Machine-learning estimates, not calculations

{"formula": "P63/mmc Li3As(10-10) on P4mm BaTiO3(210)", "xc": "ML-r2SCAN+rVV10", "work of separation [J/m²]": 1.3}
{"formula": "Fm-3m LuS(100) on Pnma PdSi(101)", "xc": "ML-r2SCAN+rVV10", "work of separation [J/m²]": 1.9}
{"formula": "Xe (111) on top of WSe2 (0001)", "xc": "ML-r2SCAN+rVV10", "work of separation [J/m²]": 0.2}
{"formula": "PaN (100) on top of Hf3Te2 (001)", "xc": "ML-r2SCAN+rVV10", "work of separation [J/m²]": 1.2}
{"formula": "HfN (100) on top of SrMg2As2 (0001)", "xc": "ML-r2SCAN+rVV10", "remark": "this method failed a lab check: work of separation", "work of separation [J/m²]": 1}
{"formula": "P4/nbm BaAl2Te4(100) on I-42d CuInSe2(101)", "xc": "ML-r2SCAN+rVV10", "work of separation [J/m²]": 0.2}
{"formula": "Fd-3m LaNi2(100) on Fm-3m TaN(100)", "xc": "ML-r2SCAN+rVV10", "work of separation [J/m²]": 2.1}
{"formula": "MoP (10-10) on top of Co2B (211)", "xc": "ML-r2SCAN+rVV10", "work of separation [J/m²]": 3.8}
{"formula": "Ir (001)/Zr-terminated CaZrO3 (010)", "xc": "ML-r2SCAN+rVV10", "remark": "this method failed a lab check: a work of adhesion's change between two substrates", "work of separation [J/m²]": 1.8}
{"formula": "AgCl (100) on top of BiOCl (001)", "xc": "ML-r2SCAN+rVV10", "work of separation [J/m²]": 0.5}
{"formula": "P63/mmc Zr2InN(0001) on P6/mmm YbSi2(10-11)", "xc": "ML-r2SCAN+rVV10", "work of separation [J/m²]": 3.2}
{"formula": "ThSe (100) on top of PtAs2 (100)", "xc": "ML-r2SCAN+rVV10", "remark": "this method failed a lab check: work of separation", "work of separation [J/m²]": 2.3}
{"formula": "HfN (100) on top of TiAl (110)", "xc": "ML-r2SCAN+rVV10", "work of separation [J/m²]": 2.2}
{"formula": "NdGa2 (10-11) on top of PrCd (100)", "xc": "ML-r2SCAN+rVV10", "work of separation [J/m²]": 2.3}
{"formula": "Nb3S4 (10-10) on top of ZnAl2S4 (110)", "xc": "ML-r2SCAN+rVV10", "remark": "this method failed a lab check: work of separation", "work of separation [J/m²]": 1}
{"formula": "Pb (111)/MoN (10−11)", "xc": "ML-r2SCAN+rVV10", "remark": "this method has passed no lab check, and failed one on pairs that react", "work of separation [J/m²]": 1.7}
{"formula": "Pnma SrRuO3(100) on I-42d CuInS2(110)", "xc": "ML-r2SCAN+rVV10", "remark": "this method failed a lab check: work of separation", "work of separation [J/m²]": 1.3}
{"formula": "FePt (100) on top of Ca3AsN (100)", "xc": "ML-r2SCAN+rVV10", "remark": "this method failed a lab check: work of separation", "work of separation [J/m²]": 2.3}
{"formula": "PrCd (100) on top of WS2 (0001)", "xc": "ML-r2SCAN+rVV10", "remark": "this method failed a lab check: work of separation", "work of separation [J/m²]": 1.3}
{"formula": "CuRhO2 (10-14) on top of DyNiSb (110)", "xc": "ML-r2SCAN+rVV10", "work of separation [J/m²]": 2.6}
{"formula": "RuAl (100) on top of SrTiN2 (001)", "xc": "ML-r2SCAN+rVV10", "remark": "this method failed a lab check: work of separation", "work of separation [J/m²]": 2.1}
{"formula": "Pnma CaZrO3(010) on I-4 ZnGa2Se4(100)", "xc": "ML-r2SCAN+rVV10", "work of separation [J/m²]": 0.5}
{"formula": "P-421c Pd4Se(001) on I4/mmm SrO2(001)", "xc": "ML-r2SCAN+rVV10", "remark": "this method failed a lab check: work of separation", "work of separation [J/m²]": 1.1}
{"formula": "RuTe2 (110) on top of HfSe3 (001)", "xc": "ML-r2SCAN+rVV10", "work of separation [J/m²]": 0.4}
{"formula": "YAg (110) on top of CrB (010)", "xc": "ML-r2SCAN+rVV10", "work of separation [J/m²]": 3.4}
{"formula": "Cmcm Pd3Te2(110) on F-43m GaAs(111)A", "xc": "ML-r2SCAN+rVV10", "remark": "this method failed a lab check: work of separation", "work of separation [J/m²]": 1.6}
{"formula": "Cu (111)/Mo2C (111)", "xc": "ML-r2SCAN+rVV10", "remark": "this method has passed no lab check, and failed one on pairs that react", "work of separation [J/m²]": 3.1}
{"formula": "I4/mcm Fe2B(001) on Fm-3m ZrB12(100)", "xc": "ML-r2SCAN+rVV10", "work of separation [J/m²]": 4.9}
{"formula": "V3Ge (100) on top of OsSi (100)", "xc": "ML-r2SCAN+rVV10", "remark": "this method failed a lab check: work of separation", "work of separation [J/m²]": 5.2}
{"formula": "TbAs (100) on top of Fe4N (100)", "xc": "ML-r2SCAN+rVV10", "work of separation [J/m²]": 2.7}
{"formula": "P6/mmm AlB2(10-12) on C2/m SrBi2O4(100)", "xc": "ML-r2SCAN+rVV10", "remark": "this method failed a lab check: work of separation", "work of separation [J/m²]": 0.6}
{"formula": "VNi3 (101) on top of Au (110)", "xc": "ML-r2SCAN+rVV10", "work of separation [J/m²]": 4.2}